Estimates for ideal, clean interfaces

ML-r²SCAN+rVV10 gives SrSe(100) covered by ZnP2(001) a separation work of 0.4 J m-2. ML-r²SCAN+rVV10 predicts that YPO4(100) covered by Li2S(111) has a separation work of 0.55 J m-2. ML-r²SCAN+rVV10 predicts that Ga4GeO8(001) covered by TaRu(101) (remark: this method failed a lab check: work of separation) has a separation work of 2.87 J m-2. ML-r²SCAN+rVV10 gives TiAl(101) in contact with NbB(111) (remark: this method has passed no lab check, and failed one on pairs that react) an ideal work of separation (W_sep) of 3.97 J m-2.